compound; theory; valence offset (film less substrate) [eV]
film of Fm-3m PbSe (100) on Pmc2_1 InGaN2 (010) [wurtzite (10-10)]; ML-r²SCAN+rVV10 with HSE06 band edges; 1.2
film of Pnma YCuS2 (001) on Fm-3m Mg2Sn (111), coincidence cell 3; ML-r²SCAN+rVV10 with HSE06 band edges; -2.5
film of Cmce LaOS (110) on Fm-3m CeO2 (111); ML-r²SCAN+rVV10 with HSE06 band edges; 2.6
film of Pnma SrZrO3 (010) on F-43m AlP (110); ML-r²SCAN+rVV10 with HSE06 band edges; -2.4